Surrogate-model predictions for materials that may not exist (not first-principles results).

| compound | space group | system | method | remark | result |
|---|---|---|---|---|---|
| F8FeGaHK | P2_1/m | - | ML-r2SCAN+rVV10 | - | modulus of rigidity 23.4 GPa |
| In0.0625Ga0.9375As/In0.4375Ga0.5625As on AlAs0.75P0.25(001) | - | - | ML-HSE06 + spin-orbit coupling | this method failed a lab check | CBO (In0.4375Ga0.5625As − In0.0625Ga0.9375As) -0.27 eV |
| Au5In3 | Pbam | (021) surface | ML-DFT (r2SCAN) | - | surface energy per unit area 0.57 J m⁻² |
| As3Ba3LiNa2 | Cmm2 | antisite Na on the Ba sublattice (Na_Ba), under the most favorable growth conditions for the defect | ML-r2SCAN+rVV10 with HSE06 band edges | further charges may be stable | formation energy (E_F = E_g/2) 0.51 eV |
| monolayer HfSe2 on Pd(110) | - | - | ML-r2SCAN+rVV10 with HSE06 band edges | this method failed a lab check | E_c − E_F at the interface 0.40 eV |
| C12H8F2OS | P-1 | - | ML-r2SCAN+rVV10 | - | average electron effective mass 5.8 m_e |
| Ca3N2Ni6P4 | Immm | (011)-oriented surface | ML-DFT (r2SCAN) | - | DFT-r2SCAN adsorption energy of atomic hydrogen -0.46 eV |
| melt-quenched amorphous SiO2-GeO2-La2O3 (molar ratio 81:16.4:2.6) | - | - | ML-r2SCAN+rVV10 | a learned potential made the glass | elastic modulus (E) 62 GPa |